Learned estimates of DFT results for known or invented materials:

ML-r²SCAN with hybrid band edges predicts that 4H-SiC covered by a-Dy₀.₅Ta₀.₅O₁.₇₁N₀.₁₉ (remark: a learned potential made the glass; this method failed a lab check; 4f levels left out) has a conduction band offset (barrier for electrons) of 0.1 eV.
ML-r²SCAN+rVV10 gives CsEr2Li3Te5 (Cmcm) an effective hole mass of 0.5 m_e.
ML-r2SCAN gives a-Ni₄₈N₃₅Co₁₇ (remark: a learned potential made the glass; the modulus is about 15% above a fully relaxed glass's) a Young modulus of 116 GPa.
an ML model of a learned potential predicts that a-Si₀.₃₉Ta₀.₃₂Sc₀.₂₁Al₀.₀₈O₁.₃₉N₀.₄₂ has a mass density (ρ) of 4.8 g/cm3.
ML-r²SCAN+U gives monoclinic Ca1 O6 Ti2 V1 (Cc, monoclinic) (for T = 300 K) a lattice thermal conductivity without isotope scattering of 6 W m-1 K-1.
ML-r2SCAN predicts that the (001) surface of NbO(PO4) (Pnma) has an ionization energy of 8.4 eV.
ML-r²SCAN with HSE06 band edges predicts that Y on Se's site in Y2Se3 (R-3m) (in the growth that favours it most) (remark: further charges may be stable) has a formation energy (EF = Eg/2) of 2.2 eV.
ML-r2SCAN gives CaLu2O4 (Fd-3m) an εs of 13.
ML-HSE06 with spin–orbit coupling gives the In₀.₄₃₇₅Ga₀.₅₆₂₅As₀.₁₈₇₅P₀.₈₁₂₅/In₀.₃₁₂₅Al₀.₅Ga₀.₁₈₇₅As interface, pseudomorphic on In₀.₈₇₅Ga₀.₁₂₅P(001) (remark: this method failed a lab check) a CBM of In₀.₃₁₂₅Al₀.₅Ga₀.₁₈₇₅As relative to In₀.₄₃₇₅Ga₀.₅₆₂₅As₀.₁₈₇₅P₀.₈₁₂₅ of 0.1 eV.
ML-r²SCAN+rVV10 predicts that a film of P3̄m1 MgCl₂(0001) on Ia3̄ In₂O₃(100) (remark: this method failed a lab check) has a work per unit area to separate the interface into two free surfaces of 0.4 J/m2.
ML-r²SCAN+rVV10 gives tetragonal Ba1 Np1 Rb1 S4 (I4̄2m, tetragonal) an electron effective mass of 5 m_e.
ML-r2SCAN gives the a-SiO₂/a-HfO₂ heterostructure with a ternary oxide interlayer of 75 cation% Al and 25 cation% Y (remark: a learned potential made the glass; this method failed a lab check; the HfO2 is largely crystalline) a threshold voltage shift of -0.02 V.
ML-r²SCAN+rVV10 gives monolayer α-In2Se3 (octahedral In down) on MoSi2(110) a Wad (unrelaxed) of 1.2 J/m2.
ML-r²SCAN+rVV10 gives the (110) surface of RbIF4 (I4/mcm) a surface energy of 0.2 J/m2.
ML-r2SCAN gives Sc15Sn2GeS12 (P4mm) a plasma energy of 3.3 eV.
ML-r²SCAN+rVV10 with HSE06 band edges predicts that Re(0001) on SiC(10−10) (4H structure) has a Schottky barrier height for electrons of 1.6 eV.
ML-HSE06 with spin–orbit coupling predicts that the AlAsP (P fraction 0.6875)/In₀.₁₂₅Al₀.₆₈₇₅Ga₀.₁₈₇₅As₀.₆₈₇₅Sb₀.₃₁₂₅ interface, pseudomorphic on InP(001) (remark: this method failed a lab check) has a CBM of In₀.₁₂₅Al₀.₆₈₇₅Ga₀.₁₈₇₅As₀.₆₈₇₅Sb₀.₃₁₂₅ relative to AlAs₀.₃₁₂₅P₀.₆₈₇₅ of 0.6 eV.
ML-r²SCAN with HSE06 band edges predicts that Sn on Ge's site in Rb3AuGe4 (Pmmn) (in the growth that favours it most) (remark: further charges may be stable) has a formation energy (EF = Eg/2) of 0.0 eV.
ML-r²SCAN+rVV10 with HSE06 band edges predicts that monolayer TiS3 on ZrN(100) (remark: this method failed a lab check) has a Schottky barrier height for electrons of 0.1 eV.
ML-r²SCAN+rVV10 gives 1L-α-In₂Se₃ (tetrahedral In down) in contact with NbSe₂ a Wad (unrelaxed) of 0.2 J/m2.
ML-r2SCAN gives orthorhombic Al1 As1 Mn2 Ni1 Pd4 (Cmmm, orthorhombic) a G-modulus of 47 GPa.
ML-r2SCAN gives a-In₂O₃-ZnO-Ga₂O₃ (33.3 mol% ZnO and 10.8 mol% Ga₂O₃, balance In₂O₃) (remark: a learned potential made the glass) a static dielectric constant of 15.
ML-r2SCAN predicts that orthorhombic Nb1 Zr3 (Pmc2₁, orthorhombic) has a ΔEf of 0.1 eV/atom.
ML-r²SCAN+rVV10 with HSE06 band edges predicts that Al(111) on Hf-terminated orthorhombic perovskite-type SrHfO₃(010) has a Schottky barrier height for electrons of 1.7 eV.
ML-r²SCAN and r²SCAN+rVV10 predicts that orthorhombic Br5 La1 Rb2 (Pnma, orthorhombic) has an electronic contribution to the dielectric constant of 3.2.
ML-r²SCAN+rVV10 gives a-ZrO₂-La₂O₃-Y₂O₃-Al₂O₃ (molar ratio 83.7:8.7:4.1:3.5) (remark: a learned potential made the glass) a Young modulus of 126 GPa.
ML-r2SCAN gives tetragonal strontium magnesium disilicate (P4̄2₁m, tetragonal) an effective hole mass of 5 m_e.
ML-r²SCAN+rVV10 with HSE06 band edges gives a Pm3̄m TbMg(111)/Pnma GeSe(100) Schottky contact (remark: this method failed a lab check; 4f levels left out) a Schottky barrier height for electrons of 0.3 eV.
ML-r2SCAN gives tetragonal Ga3 Mn2 Sn1 (P4/mmm, tetragonal) a bulk modulus K of 70 GPa.
ML-r2SCAN predicts that rhombohedral Lu3 Mg1 N3 Sc6 Sn2 (R3̄m, rhombohedral) has a plasma energy of 2.3 eV.
ML-r²SCAN+rVV10 with HSE06 band edges gives Pb(111) on LiCl(001) (rock salt structure) a Schottky barrier height for electrons of 3.7 eV.
ML-HSE06 with spin–orbit coupling predicts that the AlGaAs (Al fraction 0.125)/InP interface, pseudomorphic on InP(001) (remark: this method failed a lab check) has a VBM of Al₀.₁₂₅Ga₀.₈₇₅As relative to InP of 0.5 eV.